Estimated by a model fitted to DFT

β-trisilicon tetranitride (P63/m), Ca_Si-Li_Si complex; estimated hybrid DFT (HSE06); E_bind (neutral pair from neutral constituents, energy released on pairing) 2.46 eV
ZnO (zinc monoxide), P_O-Li_i complex; ML-predicted hybrid DFT (HSE06); E_bind (P_O[1-] + Li_i[1+] -> (P_O–Li_i)[0], energy released on pairing) 0.76 eV
m-hafnium(IV) oxide, Al_Hf-Si_O complex; ML-hybrid DFT (HSE06); E_bind (Al_Hf[1-] + Si_O[2+] -> (Al_Hf–Si_O)[1+], energy released on pairing) 2.7 eV
GaN (gallium mononitride), Mn_Ga-Ti_Ga complex; surrogate hybrid DFT (HSE06); E_bind (E_F at the VBM, energy released on pairing) -0.72 eV
monoclinic gallium sesquioxide, Na_Ga-Se_O complex; estimated hybrid DFT (HSE06); E_bind (neutral pair from neutral constituents, energy released on pairing) 2.54 eV
GaAs (gallium monoarsenide), Sc_Ga-Sn_Ga complex; ML-predicted hybrid DFT (HSE06); E_bind (E_F at the VBM, energy released on pairing) 0 eV
Si (elemental silicon), O_Si-Re_Si complex; ML-predicted hybrid DFT (HSE06); E_bind (O_Si[1+] + Re_Si[1+] -> (O_Si–Re_Si)[2+], energy released on pairing) 1.83 eV
2H-moly disulfide (P63/mmc), Ge_Mo-N_S complex; estimated hybrid DFT (HSE06); E_bind (Ge_Mo[1-] + N_S[1-] -> (Ge_Mo–N_S)[2-], energy released on pairing) -0.3 eV
3C-SiC (F-43m), Cl on C's site next to vanadium (V, which isn't a vacancy) on C's site; ML-hybrid DFT (HSE06); E_bind (Cl_C[1+] + vanadium_C[0] + e⁻ -> (Cl_C–vanadium_C)[0], energy released on pairing) 0.67 eV
bixbyite diindium trioxide (Ia-3), Vac_In-Ni_i complex; ML-estimated hybrid DFT (HSE06); E_bind (Vac_In[0] + Ni_i[1+] -> (Vac_In–Ni_i)[1+], energy released on pairing) 2.64 eV
ordered Hf0.5Zr0.5O2 (Pc), Fe_Zr-Sc_Zr complex, ordered alloy structure; estimated hybrid DFT (HSE06); E_bind (neutral pair from neutral constituents, energy released on pairing) 0.44 eV
monoclinic zirconium(IV) oxide, Li_Zr-Si_Zr complex; surrogate hybrid DFT (HSE06); E_bind (Fermi level at the host's own trapped hole's level, energy released on pairing) 0.58 eV
rutile germanium(IV) oxide (P42/mnm), Al_Ge-Ti_Ge complex; ML-estimated hybrid DFT (HSE06); E_bind (neutral pair from neutral constituents, energy released on pairing) 0.07 eV